Machine-learning estimates, not calculations

With surrogate r2SCAN+rVV10, we obtain for P63/mmc AuSn(0001) on P-3m1 Ba5Ta4O15(0001) (remark: this method failed a lab check: work of separation) a separation work of 0.63 J m⁻².
Calculations on TiSb2 (101) on Ti2AlN (10-10) with surrogate r2SCAN+rVV10 yield a separation work of 1.7 J m⁻².
Calculations on Ti (0001) on AlP (111)B with surrogate r2SCAN+rVV10 (remark: this method failed a lab check: work of separation) yield a separation work of 3.7 J m⁻².
Calculations on Zr3AlN (001) on In (110) with surrogate r2SCAN+rVV10 yield a separation work of 2.15 J m⁻².
Calculations on PtTe2 (0001) on TlBiS2 (0001) with surrogate r2SCAN+rVV10 (remark: this method failed a lab check: work of separation) yield a separation work of 0.33 J m⁻².
Calculations on Pm-3m PrHg(111) on Pm-3m TbMg(111) with surrogate r2SCAN+rVV10 yield a separation work of 2.52 J m⁻².
With surrogate r2SCAN+rVV10, we obtain for MoP (10-10) on Si3Ge (112) [diamond structure (110)] (remark: this method failed a lab check: work of separation) a separation work of 2.08 J m⁻².
Calculations on R-3c FeBO3(10-11) on Pnnm PtO2(100) with surrogate r2SCAN+rVV10 yield a separation work of 1.24 J m⁻².
With surrogate r2SCAN+rVV10, we obtain for 4H SiC(0001)A on R-3 CrCl3(0001) a separation work of 0.43 J m⁻².
Calculations on Pt2Ge (11-21) on cubic C (100) with surrogate r2SCAN+rVV10 (remark: this method failed a lab check: work of separation) yield a separation work of 5.07 J m⁻².
With surrogate r2SCAN+rVV10, we obtain for I4/mmm ZrH2(101) on P42/mnm TaO2(100) a separation work of 1.68 J m⁻².
Calculations on ScN (100) on AgI (100) with surrogate r2SCAN+rVV10 yield a separation work of 0.6 J m⁻².
Calculations on VB (111) on BaTe2 (112) with surrogate r2SCAN+rVV10 (remark: this method failed a lab check: work of separation) yield a separation work of 1.51 J m⁻².
With surrogate r2SCAN+rVV10, we obtain for SrTl (100) on LiH (100) (remark: this method failed a lab check: work of separation) a separation work of 0.5 J m⁻².
Calculations on Im-3m W(110) on Pm-3m TbMg(111) with surrogate r2SCAN+rVV10 yield a separation work of 3.14 J m⁻².
Calculations on Sc2C (01-11) on Ti5Si3 (0001) with surrogate r2SCAN+rVV10 yield a separation work of 2.72 J m⁻².
Calculations on Fm-3m KF(100) on Pnnm RuAs2(010) with surrogate r2SCAN+rVV10 yield a separation work of 0.24 J m⁻².
Calculations on TaRu (101) on CoSn2 (110) with surrogate r2SCAN+rVV10 yield a separation work of 3.12 J m⁻².
With surrogate r2SCAN+rVV10, we obtain for Ti2GaN (0001) on SiC (110) [F-43m] (remark: this method failed a lab check: work of separation) a separation work of 4.46 J m⁻².
Calculations on Pb (100) on Mg (0001) with surrogate r2SCAN+rVV10 yield a separation work of 1.04 J m⁻².
Calculations on TbHg (100) on Cu2SnTe3 (101) with surrogate r2SCAN+rVV10 yield a separation work of 1.97 J m⁻².
Calculations on ZnWO4 (010) on BaS3 (001) with surrogate r2SCAN+rVV10 yield a separation work of 0.41 J m⁻².
Calculations on P-6m2 WN(10-12) on Fd-3m Si(110) with surrogate r2SCAN+rVV10 (remark: this method failed a lab check: work of separation) yield a separation work of 3.59 J m⁻².
Calculations on NiTe2 (0001) on ZrRh3 (110) with surrogate r2SCAN+rVV10 yield a separation work of 2.57 J m⁻².